# Approximate values from a learned model for possibly hypothetical materials (not simulated directly)

film of ScPd on GaP(001)
functional: ML-r2SCAN with HSE06 band edges
remark: this method failed a lab check
Schottky barrier to the conduction band: 0.85 eV

film of Pt2Si on Ge(001)
functional: ML-r2SCAN with HSE06 band edges
remark: this method failed a lab check
Schottky barrier to the conduction band: 0.65 eV